## Fddd Sc2Se3(001) on Pnma Pd3B(110)
ML-r2SCAN+rVV10 results
remark: this method failed a lab check
W_sep: 1.5 J/m2

## Mo2B (211) on TbTe (100)
ML-r2SCAN+rVV10 results
remark: this method failed a lab check
W_sep: 2.2 J/m2